Estimated by a model fitted to DFT

- C2/m Ni3Sn4(100) on Fm-3m MgO(100): estimated r2SCAN+rVV10 (remark: this method failed a lab check: work of separation) work of interfacial separation 1.06 J m⁻²
- hexagonal Y₅Ge₃ (10-10) on tetragonal GeO₂ (100): estimated r2SCAN+rVV10 (remark: this method failed a lab check: work of separation) work of interfacial separation 3.11 J m⁻²
- tetragonal Sn (110) on hexagonal Zn (0001): estimated r2SCAN+rVV10 work of interfacial separation 1.01 J m⁻²
- Pm-3m YAg(111) on C2/m HgCdO2(11-1): estimated r2SCAN+rVV10 (remark: this method failed a lab check: work of separation) work of interfacial separation 3.22 J m⁻²
- Fm-3m CoSi2(111) on P4/nmm SrTiN2(001): estimated r2SCAN+rVV10 (remark: this method failed a lab check: work of separation) work of interfacial separation 1.02 J m⁻²
- Pnma Fe3C(110) on I4/mcm TlInSe2(100): estimated r2SCAN+rVV10 (remark: this method failed a lab check: work of separation) work of interfacial separation 1.14 J m⁻²
- trigonal HfTe₂ (0001) on cubic K₂PdCl₆ (111): estimated r2SCAN+rVV10 (remark: this method failed a lab check: work of separation) work of interfacial separation 0.26 J m⁻²
- tetragonal Mo₅Si₃ (110) on trigonal TiTe₂ (0001): estimated r2SCAN+rVV10 work of interfacial separation 1.43 J m⁻²
- tetragonal TiAl₃ (001) on trigonal Ta₂C (0001): estimated r2SCAN+rVV10 work of interfacial separation 4.8 J m⁻²
- tetragonal WSi₂ (110) on orthorhombic ZrSi (010): estimated r2SCAN+rVV10 work of interfacial separation 3.35 J m⁻²
- cubic Ni (110) on orthorhombic PdP₂O₆ (010): estimated r2SCAN+rVV10 (remark: this method failed a lab check: work of separation) work of interfacial separation 1.1 J m⁻²
- Fm-3m Pt(100) on Pnma SrTa2O6(100): estimated r2SCAN+rVV10 (remark: this method failed a lab check: work of separation) work of interfacial separation 1.1 J m⁻²
- cubic Cu (111) on cubic LaCd (110): estimated r2SCAN+rVV10 work of interfacial separation 2.47 J m⁻²
- orthorhombic CrB₄ (101) on cubic Al (110): estimated r2SCAN+rVV10 work of interfacial separation 2.37 J m⁻²
- rhombohedral Sb₂Te₂Se (0001) on tetragonal CdAs₂ (100): estimated r2SCAN+rVV10 work of interfacial separation 0.4 J m⁻²
- cubic Fe (110) on orthorhombic BaH₂ (001): estimated r2SCAN+rVV10 (remark: this method failed a lab check: work of separation) work of interfacial separation 1.2 J m⁻²
- cubic YPt₃ (100) on cubic SiC₂N₄ (100): estimated r2SCAN+rVV10 (remark: this method failed a lab check: work of separation) work of interfacial separation 1.83 J m⁻²
- cubic YbIn (110) on cubic ZrMo₂ (111): estimated r2SCAN+rVV10 work of interfacial separation 3.23 J m⁻²
- tetragonal TiAl₃ (001) on rhombohedral Sr₂NBr (10-11): estimated r2SCAN+rVV10 (remark: this method failed a lab check: work of separation) work of interfacial separation 0.72 J m⁻²
- cubic ScB₁₂ (110) on tetragonal IrO₂ (100): estimated r2SCAN+rVV10 work of interfacial separation 4.32 J m⁻²
- orthorhombic IrSi (011) on hexagonal YbSi₂ (10-11): estimated r2SCAN+rVV10 work of interfacial separation 2.23 J m⁻²
- Cmcm YGe3(001) on Pm-3n Mo3Ge(111): estimated r2SCAN+rVV10 work of interfacial separation 3.49 J m⁻²
- cubic TbMg (100) on rhombohedral PtCoO₂ (0001): estimated r2SCAN+rVV10 work of interfacial separation 5.91 J m⁻²
- tetragonal BaNb₇O₉ (001) on cubic MgAl₂O₄ (100): estimated r2SCAN+rVV10 (remark: this method failed a lab check: work of separation) work of interfacial separation 1.94 J m⁻²